Within an ML model of a learned potential, melt-quenched amorphous Ge–As–Te (30 at.% Ge, 5 at.% As and 65 at.% Te) is found to have a mass density of 5.30 g/cm^3.
Os(0001)/Ta-terminated tungsten carbide-structured TaN(0001) was studied in ML-r²SCAN+rVV10 (remark: this method failed a lab check), where its work of separation (WoS) equals 6.56 J/m².
monoclinic Ga9Fe10Si2Ni5Ge4 (C2/m, #12) was studied in ML-r2SCAN, where its Drude plasma frequency equals 2.24 eV.
Y3Ta10Ni3B9 (Cmcm) was studied in ML-r2SCAN, where its formation energy per atom equals -0.58 eV/atom.
Within ML-r2SCAN, tetragonal Li2ZnSnTe4(1 0 0) (I-42m, #121) (from the bulk band edges) is found to have an ionization potential (IP) of 5.64 eV.
a-Al2O3 covered by crystalline Ta3Be was studied in ML-r2SCAN (remark: a learned potential made the glass), where its unrelaxed W_sep equals 3.45 J/m².
Within ML-r2SCAN, tetragonal LiNiSn4(1 0 1) (I4/mcm, #140) is found to have a γ_surf of 0.47 J/m².
Within ML-r2SCAN, rhombohedral K2Pb(OH)6 (R-3, #148) is found to have a static dielectric constant of 7.6.